Surrogate-model predictions

Crystal, Space group, Case, Functional, Association energy for neutral pair from neutral constituents (positive = bound) [eV]
monoclinic HfZrO4 (HZO), Pc, "defect pair of Mn replacing Zr and Sc replacing Zr, ordered mixed crystal", estimated HSE06, 0.6